Output of a DFT surrogate for possibly hypothetical materials (not first-principles results)

## RbSn2(PO4)3 (space group R-3c)
ML-r²SCAN results
predicted bandgap energy: 4.20 eV

## C38H28N2O8 (space group Pmmm)
ML-r2SCAN+rVV10 results
predicted bandgap energy: 1.81 eV

## Ba4AlTa2O10 (space group Cmc21)
ML-r²SCAN results
predicted bandgap energy: 0.00 eV

## Ba4CaSi2 (space group Pmc21)
ML-r²SCAN results
predicted bandgap energy: 0.00 eV

## Sc10Tl2GaGe3 (space group I4/mcm)
ML-GGA-PBEsol results
predicted bandgap energy: 0.00 eV

## Na2NpSnSe4 (space group P2/m)
ML-r2SCAN+rVV10 results
predicted bandgap energy: 0.28 eV

## IrRhP4 (space group Cm)
ML-r2SCAN+rVV10 results
predicted bandgap energy: 0.32 eV

## AuIn3Sn (space group C2/m)
ML-r²SCAN results
predicted bandgap energy: 0.00 eV

## Hf8TiOs4Rh3 (space group P-1)
ML-r²SCAN results
predicted bandgap energy: 0.00 eV

## Zn4SiAg4GeO10 (space group P-1)
ML-r²SCAN results
predicted bandgap energy: 0.79 eV

## MnInSi2 (space group Immm)
ML-r²SCAN results
predicted bandgap energy: 0.00 eV

## Ba4Y (space group R-3m)
ML-r²SCAN results
predicted bandgap energy: 0.00 eV

## NaLi7Cd16Ga8S32 (space group Cm)
ML-r2SCANh results
predicted bandgap energy: 2.96 eV

## CaLaAuSn (space group F-43m)
ML-r²SCAN results
predicted bandgap energy: 0.00 eV

## BaGe3O4 (space group P4/mmm)
ML-r²SCAN results
predicted bandgap energy: 1.14 eV

## SnPd2O4 (space group I41/a)
ML-GGA-PBEsol results
predicted bandgap energy: 0.00 eV

## CaThCl6 (space group R-3)
ML-r2SCAN+rVV10 results
predicted bandgap energy: 5.09 eV

## Ba2Li21Zn6Ga14Cu3 (space group P-1)
ML-r²SCAN results
predicted bandgap energy: 0.00 eV

## MgZnZrO4 (space group P4122)
ML-r²SCAN results
predicted bandgap energy: 4.10 eV

## Ca2NiTeS6 (space group P21/c)
ML-r2SCAN+U+rVV10 results
predicted bandgap energy: 0.79 eV

## Be2Ge3O8 (space group P2/m)
ML-r²SCAN results
predicted bandgap energy: 3.66 eV

## Ta2MnC2 (space group C2/c)
ML-r²SCAN results
predicted bandgap energy: 0.00 eV

## Sn11Os4O24 (space group I41/a)
ML-r²SCAN results
predicted bandgap energy: 0.08 eV

## KSrSO4 (space group P4/nmm)
ML-r2SCAN+rVV10 results
predicted bandgap energy: 3.76 eV